Learned estimates of DFT results for possibly hypothetical materials (not calculations)

## YB12(110)/rhombohedral GeTe(11-20) Schottky contact
ML-r2SCAN+rVV10 with HSE06 band edges results
remark: this method failed a lab check
p-type SBH: 0.03 eV

## triclinic Sr2TiMn5H3O13 [P1]
ML-r2SCAN+U results
spontaneous magnetization: 0.025 T

## tetragonal La5Al2Ge [I4/mcm]
ML-DFT (r2SCAN) results
fraction of daylight transmitted by a 10-nm-thick film: 25.5 %

## AlCoCu2Ni [R-3m]
ML-DFT (r2SCAN) results
C11: 305 GPa